Estimated by a model fitted to DFT

Na on Ga's site next to a vacancy of Ga in β-Ga2O3 (C2/m) was studied in ML-predicted HSE06, where its binding energy of the complex for Na(Ga)′ + V(Ga)• -> (Na(Ga)-V(Ga))× (positive if bound) equals 1.79 eV.
Diffusion of interstitial Be in yttrium oxyfluoride (R-3m, No. 166) (rhombohedral, q = +2) was studied in ML-HSE06, where its migration barrier equals 0.88 eV.
Fe on Ce's site next to Ta on Ce's site in ceria (CeO2) (Fm-3m) was studied in surrogate HSE06, where its binding energy of the complex for Fe(Ce)′′ + Ta(Ce)× -> (Fe(Ce)-Ta(Ce))′′ (positive if bound) equals 0.56 eV.
Within ML-estimated HSE06, a C–Na defect pair (C(Ga)–Na(i)) in zinc-blende gallium arsenide (remark: shallow levels aren't counted) is found to have a (0/2+) transition level below the conduction band of 0.54 eV.
A C–Li defect pair (C(O)–Li(Sc)) in C-type scandium oxide was studied in surrogate HSE06 (remark: shallow levels aren't counted), where its (0/2+) transition level above the valence band equals 3.53 eV.
The complex formed by substitutional Mg on the Zn site and the vanadium interstitial in sphalerite zinc telluride was studied in ML-estimated HSE06 (remark: shallow levels aren't counted), where its (+/2+) double donor level below the conduction band equals 1.82 eV.
A Mg–Mn defect pair (Mg(Si)–Mn(i)) in 4H-silicon carbide was studied in ML-HSE06 (remark: shallow levels aren't counted), where its (0/+) donor level above the valence band equals 1.27 eV.
A Lu–P defect pair (Lu(Zr)–P(Hf)) in ordered Hf0.5Zr0.5O2 (Pc, No. 7) (compositionally ordered alloy) was studied in ML-HSE06, where its binding energy of the complex for Lu(Zr)′ + P(Hf)′ -> (Lu(Zr)-P(Hf))′′ (positive if bound) equals 0.09 eV.
F on O's site next to Ta on Zn's site in wurtzite ZnO (P63mc) was studied in ML-estimated HSE06, where its binding energy of the complex for F(O)• + Ta(Zn)•• -> (F(O)-Ta(Zn))••• (positive if bound) equals -1.18 eV.
An As–Na defect pair (As(Al)–Na(Al)) in α-alumina (R-3c, No. 167) was studied in ML-estimated HSE06 (remark: shallow levels aren't counted), where its (2-/0) transition level below the conduction band equals 3.37 eV.
An As–Mo defect pair (As(Ga)–Mo(Ga)) in α-gallium nitride was studied in estimated HSE06 (remark: shallow levels aren't counted), where its (3+/4+) transition level above the valence band equals 0.64 eV.
An Al–Zn defect pair (Al(Si)–Zn(Si)) in alpha-quartz silica (P3221, No. 154) was studied in surrogate HSE06, where its binding energy of the complex for Al(Si)′ + Zn(Si)′ -> (Al(Si)-Zn(Si))′′ (positive if bound) equals -0.3 eV.